README: all listed values are machine-learned estimates of what the stated method would give and should not be cited as calculations or measurements. Some random noise has been added.

In ML-predicted r2SCAN, the relaxed interfacial work of separation associated with the NiAl(110)/N-ended ε-Fe2N-type Ta2N(-12-11) interface with 8.8e14 atoms/cm² of N (remark: not checked against measurements) is 1.70 J/m².
For the binding energy of a pair of adjacent defects in ZrO2 (P21/c) comprising an extra Li atom between lattice sites and one B atom in an interstitial position (remark: all defects neutral), ML-predicted HSE06 yields 0.3 eV.
As for Ru on Si(110) with the S_Si substitutional defect at the interface (remark: an idealized interface), the interface segregation energy (lowest-energy interface site minus semiconductor bulk site) with ML-predicted r2SCAN comes out at about -1.78 eV.
In this work, the defect-pair binding energy (all species neutral, positive for attraction) for a pair of adjacent defects in zinc-blende CdTe comprising the Nb interstitial and one Ag atom in an interstitial position at the ML-predicted HSE06 level is 0.53 eV.
Using ML-predicted r2SCAN, we find that the bulk-to-interface transfer energy (dopant energy at the best interface site minus that in the semiconductor) for an extra Li atom between lattice sites located at the Si(111)/Ir boundary (remark: an idealized interface) is -1.2 eV.
The ML-predicted HSE06 number for the pair dissociation energy (energy needed to split the neutral pair into isolated neutral defects) of a defect pair in monolayer MoTe2 with an extra Cr atom on the monolayer next to substitutional Re on the Te site is 1.2 eV.
Density functional theory with ML-predicted r2SCAN puts the work of separation for Nb(110) on Ti-ended Ti2AlN(0001) (211 MAX structure) with S at 5.2 atoms per nm² where the two meet (remark: not checked against measurements) at about 2.5 J/m2.
